Machine-learning estimates, not calculations

hexagonal Ru(10-11) deposited on B2 TbMg(100) by ML-r2SCAN+rVV10 → separation work 3.96 J/m2